Calculated results with some random noise added

Calculations on a vacant oxygen site next to a V_O vacancy in Si2N2O in Cmc21 with approximate HSE06 yield a binding energy associated with v_O(0) + v_O(0) → v_O–v_O(0) of 0.27 eV.
Calculations on interstitial nitrogen diffusion in HfZrO4 in Pc (ordered ferroelectric, charge -3) with approximate r2SCAN yield a migration barrier (along [1 0 0]) of 1.46 eV.